Properties predicted by machine learning for known or invented materials (not simulated directly)

ML-r2SCAN with HSE06 band edges run on SrCO₃ (strontium carbonate) (R-3c), Oᵢ center (remark: further charges may be stable) finished: (+/0) CTL above the VBM = 0.61 eV
ML-HSE06 with spin–orbit coupling run on In₀.₅Ga₀.₅As/Al₀.₇₅Ga₀.₂₅As₀.₈₇₅Sb₀.₁₂₅ interface on GaAs(001) (remark: this method failed a lab check) finished: E_c(Al₀.₇₅Ga₀.₂₅As₀.₈₇₅Sb₀.₁₂₅) - E_c(In₀.₅Ga₀.₅As) = 0.56 eV